A fitted model's guesses

ML-r²SCAN run on TiNdLiO4 (P4/nmm, #129) finished: ε_inf = 4.42
ML-r²SCAN with HSE06 band edges run on Y3ScO6 (R-3), interstitial H, in the growth that favours it most (remark: further charges may be stable) finished: defect formation energy E^f for a mid-gap Fermi level = 1.20 eV
ML-HSE06 run on Ca4PtTi3O12 (C2) finished: ε_inf = 5.03
ML-r²SCAN run on Mn2Sc(10-13) (P63/mmc, #194) finished: adsorption energy of OH calculated with the r²SCAN functional = -2.47 eV
ML-r²SCAN0 run on Ba24Sr11MgO36 (Pm) finished: formation enthalpy = -2.77 eV atom⁻¹
ML-r²SCAN+rVV10 with HSE06 band edges run on V2O5(001) [P21/m] on HfS2(0001) [P-3m1] finished: valence-band offset (film minus the substrate) = -2.35 eV
ML-r²SCAN+rVV10 with HSE06 band edges run on Cu(100) [Fm-3m] contact to SrZn2As2(0001) [P-3m1] (remark: this method failed a lab check) finished: Φ_Bn = 0.58 eV
ML-r²SCAN+rVV10 with HSE06 band edges run on BaF2(110) [Fm-3m] on Sc2O3(100) [Ia-3] finished: valence-band offset (film minus the substrate) = -2.70 eV
ML-r²SCAN+rVV10 with HSE06 band edges run on Fm-3m LiBr(100) on P-3m1 MgI2(0001) finished: valence-band offset (film minus the substrate) = -0.35 eV
ML-r²SCAN+rVV10 run on glassy lanthanum-antimony-tellurium (25 at.% La, 24 at.% Sb and 51 at.% Te) (remark: a learned potential made the glass) finished: Young's modulus of elasticity = 31.5 GPa
an ML model of a learned potential run on glassy Si-Ta-Mg-O (cation ratio Si:Ta:Mg = 67:17:16) finished: mass per unit volume = 3.25 g/cm³
ML-r²SCAN and r²SCAN+rVV10 run on Cu3Rb2BTe2Se2 (P63/mmc, #194) finished: static k value = 8.2
ML-r²SCAN+U and HSE06 run on V2FeAg2KO8 (P-3, #147) finished: static k value = 13.1
ML-r²SCAN run on KHf2InN12 (R-3) finished: ε_elec from r2SCAN = 4.14
ML-r²SCAN run on Sc2Zr24Ra6N39(010) (Pma2, #28) finished: adsorption energy E_ads of H at the r2SCAN level = -1.70 eV
ML-PBEsol run on Pd2GaAlSc (C2/m, #12) finished: formation enthalpy = -0.79 eV atom⁻¹
ML-r²SCAN+rVV10 run on glassy Si29.3Ca9.9Zr2.1O30.5N28.2 (remark: a learned potential made the glass) finished: formation energy relative to the pure elements = -2.18 eV atom⁻¹
an ML model of the study of adsorption in HSE06 (starting from r²SCAN's structures) run on Ge2GaSb3(001) (P-4m2, #115) finished: HSE06 ΔE_ads(N) = 1.29 eV
ML-r²SCAN run on TmKGeO4 (Pnma, #62), at 300 K finished: κ_L (isotopically pure) = 3.9 W/mK
ML-r²SCAN+rVV10 run on LiTlO (C2/m) finished: effective mass (holes) = 1.10 m_e
ML-HSE06+SOC run on In0.0625Ga0.9375As/Hg0.375Zn0.625S0.6875Se0.25Te0.0625 on GaAs(110) (remark: this method failed a lab check) finished: conduction-band offset (second layer minus the first layer) = -0.51 eV
ML-DD-r²SCANH with spin-orbit coupling run on Hg2MgSe2Te (Cmc21, #36) finished: estimated electronic band gap = 1.12 eV
ML-HSE06 on a learned potential's paths run on Ir2S3 (Pbcn, #60), iridium vacancy diffusion, ion charge: 3, path: the easiest finished: migration barrier E_m = 3.38 eV
ML-HSE06+SOC run on junction between GaPSb (Sb fraction 0.5) and ZnMgS (Zn fraction 0.375) grown on AlAs(001) (remark: this method failed a lab check) finished: conduction-band offset (second layer minus the first layer) = 0.05 eV